Calculated results with some random noise added

Compound; Space group; System; Theory; Remark; Result
ZrO2; P42/nmc; H interstitial [-1], tetragonal; approximate r2SCAN; -; activation energy for migration (in all three dimensions) 1.14 eV
bulk 2H-WSe2; -; interstitial P carrying total charge +1; approximate HSE06; "r2SCAN's barrier changed by +0.12 eV from the smaller supercell to the larger, so it may not be converged in the cell's size; At the lowest form or the saddle a carrier is only weakly bound, and spreads over much of the supercell"; migration energy (within the (0 0 1) plane) 1.24 eV
ZnSe; F-43m; Hf in interstitial configuration [+2], zinc-blende; approximate r2SCAN; -; hopping barrier for long-range diffusion (in all three dimensions) 0.53 eV
SiC; F-43m; Se migration by the vacancy mechanism, 3C, on Si's site, paired with a vacancy of Si, charge +1, unpaired electrons: 1; approximate r2SCAN; -; diffusion barrier (in all three dimensions) 6.4 eV
GaSb; F-43m; N interstitial in the 0 charge state, zinc-blende, unpaired electrons: 1; approximate HSE06; "The search reached its limit of time before it had tried every likely hop, so a lower path is likelier than usual; The final single points moved r2SCAN's barrier by +0.23 eV, so it depends on the k-points, or on which electronic state a run finds"; long-range migration barrier (in all three dimensions) 0.99 eV
WS2; P63/mmc; interstitial Sn atom in charge state +2, bulk 2H; approximate r2SCAN; r2SCAN's barrier changed by -0.31 eV from the smaller supercell to the larger, so it may not be converged in the cell's size; kinetic barrier to long-range diffusion (within the (0 0 1) plane) 1.38 eV
AlN; -; 0 state of interstitial Si, wurtzite; approximate HSE06; -; hopping barrier for long-range diffusion (within the (0 0 1) plane) 1.28 eV
rhombohedral YOF; -; interstitial S [-2]; approximate r2SCAN; In r2SCAN a form with the displaced host atom further from the guest, or the host further rearranged, lies up to 0.2 eV below the lowest compact form; activation energy for migration (within the (0 0 1) plane) 1.08 eV
Si; Fd-3m; interstitial tin diffusion, diamond-cubic, charge +2; approximate HSE06; -; energy barrier for diffusion (excluding formation) (in all three dimensions) 0.78 eV
La2O3; -; Ar in interstitial configuration, q = 0, hexagonal; approximate r2SCAN; -; migration barrier (within the (0 0 1) plane) 0.5 eV
α-Al2O3; -; He interstitial in the 0 charge state; approximate r2SCAN; -; migration barrier (in all three dimensions) 2.11 eV
ZnS; F-43m; Ca_Zn bound to a nearest-neighbour Zn vacancy in the -2 charge state, zinc-blende; approximate HSE06; The r2SCAN search in 216 sites also met a path whose top is at only about 1.3 eV; migration barrier (in all three dimensions) 1.21 eV